Estimated by a model fitted to DFT

compound & theory & remark & work of separation [J/m²] \\
\hline
ZrRu (110)/UO$_{3}$ (110) & surrogate r2SCAN+rVV10 & this method failed a lab check: work of separation & 2.99 \\
P63/mmc Ti2GaN(0001) on Fd-3m YPt2(111) & surrogate r2SCAN+rVV10 & - & 4.83 \\
Nb$_{3}$Te (111)/GaS (0001) & surrogate r2SCAN+rVV10 & this method failed a lab check: work of separation & 1.01 \\
Pm-3m ZrIr3(100) on P42/mnm IrO2(101) & surrogate r2SCAN+rVV10 & - & 4.31 \\